ML estimates for materials that may not exist

Calculations on RhCuGa2 (space group P21) with ML-PBEsol + spin-orbit coupling yield a room-temperature resistivity of 36.5 μΩ cm.